α-FeSi<sub>2</sub>/AlN(0001)
functional: ML-r2SCAN with HSE06 band edges
remark: this method failed a lab check
electron barrier: 2.43 eV

LaNb<sub>2</sub>NdO<sub>8</sub> in No. 82
functional: ML-r2SCAN meta-GGA
hole mass: 2.97 m_e